# Neural-network predictions for materials that may not exist (not first-principles results)

| Compound | Symmetry | System | Method | Remark | Result |
|---|---|---|---|---|---|
| MgSn2O5 | Cmcm | Sn on the Mg site | ML-r²SCAN with HSE06 band edges | further charges may be stable | (1+/0) CTL above the VBM 3.4 eV |
| YB12(110) [Fm-3m]/TaAs2(20-1) [C2/m] junction | - | - | ML-r²SCAN+rVV10 | this method failed a lab check | interfacial work of separation 2.3 J m⁻² |
| Sn2SiO6 | Pbcn | - | ML-HSE06 | - | predicted band gap 3.8 eV |
| Te(10-10) [P3121]/WS2(0001) [P63/mmc] interface | - | - | ML-r²SCAN+rVV10 with HSE06 band edges | - | VBO (Te relative to WS2) 0.7 eV |
| ScZrF7 | I4/mmm | - | ML-r²SCAN+rVV10 | - | hole eff. mass 5 m_e |
| HoCrB6Au | Immm | - | ML-r2SCAN | - | bulk modulus B0 203 GPa |
| Ca6In5 | C2/m | (001) surface | an ML model of the study of adsorption in HSE06 (starting from r²SCAN's structures) | - | adsorption energy E_ads of H at the HSE06 level -0.6 eV |
| monolayer MoSSe (Se side down) on a NbSe2 electrode | - | - | ML-r²SCAN+rVV10 with HSE06 band edges | this method failed a lab check | φBn 1.7 eV |
| PdIrTe6 | Amm2 | - | ML-r²SCAN+rVV10 | - | Drude plasma frequency 3.8 eV |
| glassy SnO2-Ga2O3-HfO2 (26.7 mol% HfO2 and 21.2 mol% Ga2O3, balance SnO2) | - | - | ML-r²SCAN+rVV10 | a learned potential made the glass | per-atom formation energy -2.3 eV/atom |
| Na4Sc14Se21 | C2/m | - | ML-LDA | - | bulk modulus B0 58 GPa |
| SrS3 | Aea2 | N on S's site | ML-r²SCAN+rVV10 with HSE06 band edges | further charges may be stable | (0/1−) CTL above the VBM 1.2 eV |